Predictions of a model fitted to DFT for real and hypothetical materials:

- Sr<sub>2</sub>LuAlSe<sub>5</sub> [Cmc2<sub>1</sub>]: ML-DFT-r2SCAN bulk modulus 41.9 GPa
- Pt5Si [Amm2]: ML-DFT-r2SCAN bulk modulus 239 GPa
- ZrPt4Sb2 [P42/mnm]: ML-DFT-PBEsol bulk modulus 182 GPa
- Ca<sub>2</sub>Sc<sub>7</sub>NbAs<sub>3</sub> [I-4m2]: ML-DFT-r2SCAN bulk modulus 66 GPa
- PaMnSi<sub>2</sub> [Cmcm]: ML-DFT-r2SCAN bulk modulus 118 GPa
- FeMn4Pt [F-43m]: ML-DFT-r2SCAN bulk modulus 113 GPa
- KAlPo<sub>2</sub> [I4/mcm]: ML-r2SCAN+rVV10 bulk modulus 21.5 GPa
- Ti<sub>6</sub>Sn<sub>2</sub>P [P-4]: ML-DFT-PBEsol bulk modulus 130 GPa
- NaVHBP<sub>2</sub>O<sub>9</sub> [P-1]: ML-r2SCAN+U bulk modulus 76 GPa
- Cs<sub>2</sub>SrZn<sub>3</sub>F<sub>12</sub> [R-3m]: ML-DFT-r2SCAN bulk modulus 56 GPa
- Ti<sub>6</sub>O<sub>7</sub>N<sub>3</sub> [Cm]: ML-DFT-r2SCAN bulk modulus 198 GPa
- KVS<sub>3</sub>·H<sub>2</sub>S [Pna2<sub>1</sub>]: ML-DFT-r2SCAN bulk modulus 13.3 GPa
- PmPt<sub>2</sub>S<sub>6</sub> [P-31m]: ML-DFT-r2SCAN bulk modulus 59 GPa
- RePt<sub>8</sub> [I4/mmm]: ML-DFT-r2SCAN bulk modulus 280 GPa
- SrRu<sub>2</sub>B<sub>2</sub> [I4/mmm]: ML-DFT-r2SCAN bulk modulus 92 GPa
- Sc<sub>2</sub>SZn<sub>3</sub> [P-3m1]: ML-DFT-r2SCAN bulk modulus 87 GPa
- CdIn<sub>4</sub>P<sub>4</sub>Se [R3m]: ML-DFT-r2SCAN bulk modulus 64 GPa
- Gd<sub>4</sub>ThN<sub>4</sub> [R-3m]: ML-DFT-r2SCAN bulk modulus 122 GPa
- Ni3SnBi2 [Cmcm]: ML-r2SCAN+rVV10 bulk modulus 117 GPa
- Na2HAt [P4/nmm]: ML-DFT-r2SCAN bulk modulus 17.3 GPa
- Ca<sub>3</sub>Cd<sub>2</sub>Tc<sub>7</sub>CN<sub>6</sub> [Amm2]: ML-DFT-r2SCAN bulk modulus 177 GPa
- LuPaO4 [P21]: ML-DFT-r2SCAN bulk modulus 197 GPa
- Nb<sub>2</sub>Tm [I4/mmm]: ML-DFT-r2SCAN bulk modulus 101 GPa
- LiCoAl<sub>2</sub> [P4/mmm]: ML-DFT-r2SCAN bulk modulus 88 GPa